Estimated by a model fitted to DFT

[estimated HSE06] bromellite (BeO), Ag at a Be site paired with P at a Be site: binding energy associated with Ag_Be(-1) + P_Be(-3) → Ag_Be–P_Be(-4) = -0.78 eV
[ML-predicted DFT-HSE06] diamond-cubic germanium, substitutional vanadium atom neighboring a substitutional vanadium atom: binding energy (> 0 is attractive) for Fermi level at the valence band maximum = 0.19 eV
[ML-estimated HSE06] rutile TiO2 [P42/mnm], first-neighbour pair formed by Cu at a site normally held by Ti and an extra H atom between lattice sites: neutral complex dissociation energy = 3.04 eV
[ML-predicted HSE06] quartz (SiO2) [P3221], nearest-neighbour configuration of one As atom in place of a host O atom and one Cu atom in an interstitial position: binding energy with pair and constituents neutral = 4.62 eV
[surrogate HSE06] rhombohedral LaAlO3 [R-3c], Ni_i interstitial beside an extra, interstitial H atom: binding energy (positive if they attract) (between neutral defects) = 1.11 eV
[ML-predicted HSE06] ZB GaAs, Sn_Ga-Y_Ga pair: binding energy (positive if they attract) (Sn_Ga(+1) + Y_Ga(0) → Sn_Ga–Y_Ga(+1)) = -0.01 eV
[ML-HSE06] beta-Si3N4, one Mn atom in place of a host Si atom and the Zr_Si substitutional defect side by side: pair binding energy at total charge -2 = 0.32 eV
[surrogate HSE06] C [Fd-3m], complex of a Be atom occupying a C site and substitutional Fe on the C sublattice: binding energy (positive if they attract) (Be_C(-1) + Fe_C(+1) → Be_C–Fe_C(0)) = 5.01 eV